Learned estimates of DFT results for known or invented materials

| crystal | space group | theory | electron effective mass [m_e] |
|---|---|---|---|
| SrLaMnN4 | P21/m | ML-r2SCAN meta-GGA | 1.9 |
| Sc10H22Cl2CuN2O8S2 | P-1 | ML-r²SCAN+rVV10 | 10 |
| KAlCrF6 | Imma | ML-r²SCAN+U | 4 |
| Li2PaRhC2O9 | R3 | ML-r2SCAN meta-GGA | 10 |
| Cs2LiMnS4 | P42cm | ML-r²SCAN+rVV10 | 2.5 |
| BaIn2Te2 | R-3m | ML-r2SCAN meta-GGA | 0.4 |
| Fe9Bi4Au3O24 | P-1 | ML-r2SCAN meta-GGA | 3 |
| MgHgO2 | R-3m | ML-r²SCAN+rVV10 | 0.5 |
| Cs3AcSe3 | P213 | ML-r²SCAN+rVV10 | 0.5 |
| TmAgSe2 | P212121 | ML-r²SCAN+rVV10 | 0.8 |
| SrGe(AsO4)2 | P-3 | ML-r2SCAN meta-GGA | 0.5 |
| HgNi2(PO4)2 | P63mc | ML-r²SCAN+U | 0.5 |